Predictions of a model fitted to DFT for real and hypothetical materials (not calculations):

When ScY3 (Pmmn) is calculated with ML-r2SCAN, the Poisson ratio is 0.235.

When HfNi5Si (P4/mmm) is calculated with ML-r2SCAN, the Poisson ratio is 0.325.

We ran ML-r2SCAN on Pt10Sc9 (I4/m) and found that its Poisson ratio is 0.376.

When Sr4Zn3CdSe8 (R-3m) is calculated with ML-r2SCAN, the Poisson ratio is 0.301.

We ran ML-r2SCAN on Ga4LaSr2Zn3 (Imm2) and found that its Poisson ratio is 0.236.

When Ba7Fe4Si2Ag9 (P-6m2) is calculated with ML-r2SCAN, the Poisson ratio is 0.325.

When Cs2Al3In5Rh3O5 (Ama2) is calculated with ML-r2SCAN, the Poisson ratio is 0.274.

We ran ML-r2SCAN on Fe6Ge2Si4Tb3 (F-43m) and found that its Poisson ratio is 0.250.

When Ba5Cl2O9Ta2 (P6_3/mmc) is calculated with ML-r2SCAN, the Poisson ratio is 0.332.

When Bi2Sr2Zn (Ibam) is calculated with ML-r2SCAN+rVV10, the Poisson ratio is 0.261.

When BiF6Ir (Fm-3m) is calculated with ML-r2SCAN, the Poisson ratio is 0.370.

When As2GeSc8 (C2/m) is calculated with ML-r2SCAN, the Poisson ratio is 0.268.

We ran ML-r2SCAN on SrCu3Zn2 (Cmcm) and found that its Poisson ratio is 0.333.

When Ge2La3PtRu3 (P-62m) is calculated with ML-r2SCAN, the Poisson ratio is 0.342.

We ran ML-r2SCAN on Al2Mg6Sr (P4/mmm) and found that its Poisson ratio is 0.241.

When AlBaSr3 (C2/m) is calculated with ML-r2SCAN, the Poisson ratio is 0.246.

We ran ML-r2SCAN on Co2InPt2Ru (P1) and found that its Poisson ratio is 0.340.

When Ca2Ga2GeO7 (P2_1) is calculated with ML-r2SCAN, the Poisson ratio is 0.327.

When NbIrSi2 (Immm) is calculated with ML-r2SCAN, the Poisson ratio is 0.284.

We ran ML-r2SCAN+rVV10 on ordered WTe0.5Se1.5 (R3m) and found that its Poisson ratio is 0.214.

When AgCuRhZr (Pmmm) is calculated with ML-r2SCAN, the Poisson ratio is 0.353.

When AlCuGaSi (P4/nmm) is calculated with ML-r2SCAN, the Poisson ratio is 0.333.

When CdNiSm (P-62m) is calculated with ML-r2SCAN, the Poisson ratio is 0.346.

When CoGe4Pd (P-62c) is calculated with ML-r2SCAN, the Poisson ratio is 0.323.